Estimates, from a fitted model

Likewise, Cs4V2Te4O3 possesses an ML-estimated band gap of 1.28 electronvolts.
At room temperature the ML-estimated band-gap energy of Bi0.29Sb1.71Se3 is approximately 0.94 eV.
Typical ML-estimated band gap energy of PSe1.92S0.08O6: 2.92 electronvolts
The ML-estimated fundamental gap of Ge2Se3 is of order 2.6 electron-volts.
Input parameters for EuSr2As2: ML-estimated band gap energy = 1.18 eV
At ambient conditions the ML-estimated band gap energy of Na1.8Li1.2AsS4 (#114) is 3.3 electron-volts.
Note that the room-temperature ML-estimated band gap of K2Cl2SrO7 (P-1) is 7.40 eV.
Rb6Dy2TeO9 displays an ML-estimated band gap energy of 2.3 eV.
In what follows, the ML-estimated bandgap of Cu6Ge6O24Li12 (R-3) is taken as 2.44 eV.
At room temperature the ML-estimated band gap of Cu2ZnSn0.26Ge0.74S4 is approximately 1.67 eV.
The ML-estimated band gap of TlBSe2 is close to 2.31 eV.
A: Cs3Sb2Cl8.1F0.9 has an ML-estimated band-gap energy of 2.85 electron volts.
The ML-estimated band gap of Er4InFeS9 lies near 1.67 eV.
ML-estimated energy gap of AlZnInSe4 is 2.82 eV at RT.
Here, Sr6Y3Ta3CO20 has an ML-estimated energy gap of 5.4 eV.
Does anyone have the ML-estimated band gap of Pb0.31Sn0.69Se handy?
It's 0.53 eV.